Machine-learning estimates, not calculations

{"formula": "Fdd2 Y3Ge5(010) on Im-3m V(100)", "xc": "estimated r2SCAN+rVV10", "separation work [J/m2]": 2.9}
{"formula": "Li(110) (Im3̄m) grown on Nb₃Pt(111) (Pm3̄n)", "xc": "estimated r2SCAN+rVV10", "separation work [J/m2]": 2.4}
{"formula": "Rb₃AuO(110) (Pm3̄m) grown on YAlO₃(001) (Pnma)", "xc": "estimated r2SCAN+rVV10", "separation work [J/m2]": 0.4}
{"formula": "KO(111) (Cmce) grown on CaMg₂Sb₂(0001) (P3̄m1)", "xc": "estimated r2SCAN+rVV10", "separation work [J/m2]": 1}
{"formula": "Pm-3m ZrRu(100) on P6/mmm SrPd5(10-10)", "xc": "estimated r2SCAN+rVV10", "separation work [J/m2]": 4.7}
{"formula": "Fd-3m LuRh2(111) on P-3m1 La2O3(0001)", "xc": "estimated r2SCAN+rVV10", "remark": "this method failed a lab check: work of separation", "separation work [J/m2]": 1.5}
{"formula": "Pt(100) (Fm3̄m) grown on AgGaS₂(103) (I4̄2d)", "xc": "estimated r2SCAN+rVV10", "remark": "this method failed a lab check: work of separation", "separation work [J/m2]": 2.5}
{"formula": "ZrB₁₂(100) (Fm3̄m) grown on Ba₄Sb₂O(001) (I4/mmm)", "xc": "estimated r2SCAN+rVV10", "remark": "this method failed a lab check: work of separation", "separation work [J/m2]": 1.6}